ML-r2SCAN+U predicts that Ca2H6MnO6 (P21/c) (remark: without LO-TO splitting) has a top zone-centre optical mode of 3775 cm⁻¹.
ML-r2SCANh gives NbAlCd2O6 (R-3m) (remark: without LO-TO splitting) a top zone-centre optical mode of 838 cm⁻¹.
ML-DFT (r2SCAN) gives NiAg2S (Cmcm) (remark: without LO-TO splitting) a top zone-centre optical mode of 365 cm⁻¹.
ML-r2SCAN+U gives Ba4TiO6 (R-3c) (remark: without LO-TO splitting) a top zone-centre optical mode of 571 cm⁻¹.
ML-DFT (r2SCAN) predicts that CTeV2 (P63/mmc) (remark: without LO-TO splitting) has a top zone-centre optical mode of 642 cm⁻¹.
ML-DFT (r2SCAN) gives ZrTe2O8 (P2/c) (remark: without LO-TO splitting) a top zone-centre optical mode of 873 cm⁻¹.
ML-HSEsol gives Ag2RhSe5Si (P-1) (remark: without LO-TO splitting) a top zone-centre optical mode of 444 cm⁻¹.
ML-DFT (r2SCAN) predicts that As4MgNi6 (P-6m2) (remark: without LO-TO splitting) has a top zone-centre optical mode of 289 cm⁻¹.
ML-DFT (r2SCAN) predicts that GeSiSe3 (P21/c) (remark: without LO-TO splitting) has a top zone-centre optical mode of 477 cm⁻¹.
ML-DFT (r2SCAN) predicts that lithium thiogermanate (P21) (remark: without LO-TO splitting) has a top zone-centre optical mode of 455 cm⁻¹.
ML-DFT (r2SCAN) predicts that Hg2CdSe3 (Cc) (remark: without LO-TO splitting) has a top zone-centre optical mode of 190 cm⁻¹.
ML-r2SCAN+U predicts that CrGaO6W (P1) (remark: without LO-TO splitting) has a top zone-centre optical mode of 871 cm⁻¹.